Estimated by a model fitted to DFT

Q: What does ML-estimated r2SCAN+rVV10 give for Fm-3m ThO2(110) on F-43m TbNiSb(110)?
A: The interface separation energy is 1.3 J/m².

Q: What does ML-estimated r2SCAN+rVV10 give for Hf2N2S (0001) covered by TmMg (100) (remark: this method failed a lab check: work of separation)?
A: The interface separation energy is 2.5 J/m².

Task: estimate the ML-estimated r2SCAN+rVV10 result for I4/mcm Ta2Ni(110) on Fm-3m TbAs(100).
Answer: interface separation energy 2.9 J/m²

Task: estimate the ML-estimated r2SCAN+rVV10 result for AlTi4N3 (0001) covered by RuAl (100).
Answer: interface separation energy 6.1 J/m²

Q: What does ML-estimated r2SCAN+rVV10 give for Cr5B3 (101) covered by ThNi2 (10-10)?
A: The interface separation energy is 4.9 J/m².

Task: estimate the ML-estimated r2SCAN+rVV10 result for W5Si3 (110) covered by HfSi (001).
Answer: interface separation energy 3.7 J/m²

Task: estimate the ML-estimated r2SCAN+rVV10 result for K2SnCl6 (110) covered by LaRh (010) (remark: this method failed a lab check: work of separation).
Answer: interface separation energy 1.3 J/m²

Q: What does ML-estimated r2SCAN+rVV10 give for P-3m1 TiSe2(0001) on Pm-3m FeCo(110)?
A: The interface separation energy is 1.5 J/m².

Q: What does ML-estimated r2SCAN+rVV10 give for Rb2S3 (010) covered by AlB2 (0001) (remark: this method failed a lab check: work of separation)?
A: The interface separation energy is 1.6 J/m².

Q: What does ML-estimated r2SCAN+rVV10 give for CdP2 (100) covered by IrO2 (100) (remark: this method failed a lab check: work of separation)?
A: The interface separation energy is 1.6 J/m².

Q: What does ML-estimated r2SCAN+rVV10 give for WSi2 (110) covered by V3B4 (001)?
A: The interface separation energy is 4.6 J/m².

Task: estimate the ML-estimated r2SCAN+rVV10 result for Sm2O2S (01-11) covered by HfRu (110) (remark: this method failed a lab check: work of separation).
Answer: interface separation energy 2.1 J/m²

Task: estimate the ML-estimated r2SCAN+rVV10 result for Pnma NiSi(111) on P42/mnm CoGa3(001).
Answer: interface separation energy 2.9 J/m²

Q: What does ML-estimated r2SCAN+rVV10 give for P42/mnm CoGa3(111) on R-3m La2GeI2(0001) (remark: this method failed a lab check: work of separation)?
A: The interface separation energy is 0.4 J/m².

Q: What does ML-estimated r2SCAN+rVV10 give for Pt(001) on TaN(110) (rock salt structure) (remark: this method has passed no lab check, and failed one on pairs that react)?
A: The work of interfacial separation per unit area is 4.5 J/m².

Q: What does ML-estimated r2SCAN+rVV10 give for P21/m ZrTe3(001) on P-3m1 Sc2C(0001)?
A: The interface separation energy is 2.2 J/m².

Q: What does ML-estimated r2SCAN+rVV10 give for Ba2OTe (001) covered by Gd2Ti2O7 (100)?
A: The interface separation energy is 0.7 J/m².

Q: What does ML-estimated r2SCAN+rVV10 give for Ho2O2Se (0001) covered by V (111) (remark: this method failed a lab check: work of separation)?
A: The interface separation energy is 2.3 J/m².

Task: estimate the ML-estimated r2SCAN+rVV10 result for La2Si2O7 (011) covered by LaCuO3 (10-14) (remark: this method failed a lab check: work of separation).
Answer: interface separation energy 0.9 J/m²

Task: estimate the ML-estimated r2SCAN+rVV10 result for Pt2B (0001) covered by PtIn2 (111).
Answer: interface separation energy 2.6 J/m²

Q: What does ML-estimated r2SCAN+rVV10 give for Fm-3m Co(111) on R-3m Ti8C5(01-12)?
A: The interface separation energy is 3.8 J/m².

Task: estimate the ML-estimated r2SCAN+rVV10 result for Pt2Ge3 (100) covered by ZrTe2 (0001).
Answer: interface separation energy 1 J/m²

Task: estimate the ML-estimated r2SCAN+rVV10 result for Na2O (111) covered by HfC (100) (remark: this method failed a lab check: work of separation).
Answer: interface separation energy 0.6 J/m²

Task: estimate the ML-estimated r2SCAN+rVV10 result for P63/mmc La(0001) on F-43m HoNiSb(110) (remark: this method failed a lab check: work of separation).
Answer: interface separation energy 2.2 J/m²

Q: What does ML-estimated r2SCAN+rVV10 give for Fm-3m K2Te(111) on Fd-3m Ge(110)?
A: The interface separation energy is 0.3 J/m².

Task: estimate the ML-estimated r2SCAN+rVV10 result for Te3SeO8 (001) covered by TaGe2 (10-10) (remark: this method failed a lab check: work of separation).
Answer: interface separation energy 1.3 J/m²

Task: estimate the ML-estimated r2SCAN+rVV10 result for NbRu (101) covered by TiTc (111).
Answer: interface separation energy 4.7 J/m²

Q: What does ML-estimated r2SCAN+rVV10 give for Imm2 Cu2SnTe3(010) on P6/mmm AlB2(10-12)?
A: The interface separation energy is 1.2 J/m².

Task: estimate the ML-estimated r2SCAN+rVV10 result for FeP2 (001) covered by TaS2 (0001) (remark: this method failed a lab check: work of separation).
Answer: interface separation energy 1.5 J/m²

Q: What does ML-estimated r2SCAN+rVV10 give for P-31m Li2ZrF6(10-10) on F-43m BeS(110)?
A: The interface separation energy is 0.3 J/m².

Q: What does ML-estimated r2SCAN+rVV10 give for MgTe (10-10) covered by SiTe2 (0001) (remark: this method failed a lab check: work of separation)?
A: The interface separation energy is 0.3 J/m².

Task: estimate the ML-estimated r2SCAN+rVV10 result for P-3m1 Ti2O(0001) on Pm-3m YAg(111).
Answer: interface separation energy 3 J/m²